Estimates, from a fitted model

ML-estimated band gap [eV]
AgBiS0.94O0.06Se 0.69
Yb0.01Ti0.99O2 3.2
Mg0.58TiZn0.42O3 3.8
Mn6Si2Cd3Se13 2.3
Cu0.961Li0.04Ga4.386Se8.613 1.8
La3.9Y0.1Ti3O12 3.9
CoF6RbTi 3.0
NdO7Tm2V 2.9